Estimates for ideal, clean interfaces

crystal	method	remark	result
Mo (110) coating on rutile-type RuO₂ (100)	ML-estimated r2SCAN+rVV10	this method has passed no lab check, and failed one on pairs that react	work of separation (WoS) 4.3 J/m^2
P6₃/mmc SrAgP (10-10) with a Fd-3m LuIr₂ (111) overlayer	ML-estimated r2SCAN+rVV10	this method failed a lab check: work of separation	work of interfacial separation 2.3 J/m^2
Fe (110) coating on rock salt-type VC (001)	ML-estimated r2SCAN+rVV10	this method has passed no lab check, and failed one on pairs that react	work of separation (WoS) 3.7 J/m^2
P6422 TaSi2(0001) on Fd-3m LaRu2(111)	ML-estimated r2SCAN+rVV10	-	work of interfacial separation 3.2 J/m^2
Fm-3m Cu(100) on Fm-3m Ag(111)	ML-estimated r2SCAN+rVV10	-	work of interfacial separation 2.8 J/m^2
Ga (010) coating on Ti-terminated aluminium diboride-type TiB₂ (0001)	ML-estimated r2SCAN+rVV10	this method has passed no lab check, and failed one on pairs that react	work of separation (WoS) 4 J/m^2
Cmcm ZrGe₂ (010) with a Fm-3m CoSi₂ (110) overlayer	ML-estimated r2SCAN+rVV10	-	work of interfacial separation 3.1 J/m^2
Pm-3m TiRe(111) on Pm-3n Nb3Au(100)	ML-estimated r2SCAN+rVV10	-	work of interfacial separation 5.7 J/m^2
I-42d AgGaTe₂ (101) with a Pm-3m NdCd (100) overlayer	ML-estimated r2SCAN+rVV10	this method failed a lab check: work of separation	work of interfacial separation 2.2 J/m^2
R-3m Sb₂Te₂Se (0001) with a P6₃/mmc Co (0001) overlayer	ML-estimated r2SCAN+rVV10	this method failed a lab check: work of separation	work of interfacial separation 1.1 J/m^2
I-42d CuGaS₂ (101) with a P6₃/mmc Ti (10-11) overlayer	ML-estimated r2SCAN+rVV10	this method failed a lab check: work of separation	work of interfacial separation 3 J/m^2
P6₃/mmc Ti₂GaC (0001) with a P6₃/mmc Ti (0001) overlayer	ML-estimated r2SCAN+rVV10	-	work of interfacial separation 4.4 J/m^2
I4₁/amd YPO₄ (100) with a Fm-3m ZrO₂ (111) overlayer	ML-estimated r2SCAN+rVV10	-	work of interfacial separation 1.3 J/m^2
V (110) coating on B-terminated aluminium diboride-type ScB₂ (0001)	ML-estimated r2SCAN+rVV10	this method has passed no lab check, and failed one on pairs that react	work of separation (WoS) 7 J/m^2
Pm-3m LiTl (100) with a P6₃/mcm Y₅Ge₃ (10-10) overlayer	ML-estimated r2SCAN+rVV10	-	work of interfacial separation 1.9 J/m^2
In (101) coating on thortveitite-type Y₂Si₂O₇ (111)	ML-estimated r2SCAN+rVV10	this method failed a lab check: a work of adhesion's change between two substrates	work of separation (WoS) 0.5 J/m^2
P63/mmc NiAs(10-11) on Fm-3m ErSb(100)	ML-estimated r2SCAN+rVV10	-	work of interfacial separation 1.6 J/m^2
P-6m2 WC(10-11) on P63/mmc AgCoO2(0001)	ML-estimated r2SCAN+rVV10	this method failed a lab check: work of separation	work of interfacial separation 2.3 J/m^2
C2/c SrAl₄O₇ (110) with a Fm-3m K₂Te (111) overlayer	ML-estimated r2SCAN+rVV10	-	work of interfacial separation 0.7 J/m^2
Pm-3m NiAl(111) on P21/m MoTe2(001)	ML-estimated r2SCAN+rVV10	-	work of interfacial separation 1.3 J/m^2
Pnma CaTiO₃ (100) with a Pnma HfSi (110) overlayer	ML-estimated r2SCAN+rVV10	this method failed a lab check: work of separation	work of interfacial separation 1.9 J/m^2
P6₃/mmc Cd (10-10) with a P2₁/m ZrTe₃ (10-1) overlayer	ML-estimated r2SCAN+rVV10	-	work of interfacial separation 0.8 J/m^2
P-3m1 MgBr₂ (0001) with a P6/mmm YSi₂ (11-20) overlayer	ML-estimated r2SCAN+rVV10	this method failed a lab check: work of separation	work of interfacial separation 0.3 J/m^2
Fd-3m Si (100) with an I4/mcm Cr₅B₃ (001) overlayer	ML-estimated r2SCAN+rVV10	this method failed a lab check: work of separation	work of interfacial separation 4.9 J/m^2
Fm-3m InTe (110) with a P6₃/mcm Mn₅Ge₃ (10-10) overlayer	ML-estimated r2SCAN+rVV10	-	work of interfacial separation 1.3 J/m^2
P6₃/mmc PtSb (10-11) with a R-3m Bi (01-15) overlayer	ML-estimated r2SCAN+rVV10	-	work of interfacial separation 1.2 J/m^2
P2₁/c MoO₂ (100) with a P6₃/mmc Mg (0001) overlayer	ML-estimated r2SCAN+rVV10	-	work of interfacial separation 1.9 J/m^2
Fm-3m LiH (100) with a Fm-3m Pd (111) overlayer	ML-estimated r2SCAN+rVV10	this method failed a lab check: work of separation	work of interfacial separation 1.7 J/m^2
F-43m CuCl(110) on Ama2 Sr2SnS4(100)	ML-estimated r2SCAN+rVV10	-	work of interfacial separation 0.6 J/m^2
F-43m AlAs (111)A with a Fm-3m Rb₂O (111) overlayer	ML-estimated r2SCAN+rVV10	-	work of interfacial separation 0.4 J/m^2
P4/nmm PrOI (001) with a Pm-3m ScF₃ (100) overlayer	ML-estimated r2SCAN+rVV10	-	work of interfacial separation 0.4 J/m^2
Im-3m W (100) with a Pmmn RuB₂ (100) overlayer	ML-estimated r2SCAN+rVV10	-	work of interfacial separation 5.1 J/m^2